Surrogate-model predictions

crystal; symmetry; case; theory; energy barrier for diffusion (excluding formation) [eV]
SiC; P63mc; Sc in interstitial configuration, q = +3, 4H; surrogate r2SCAN; 2.35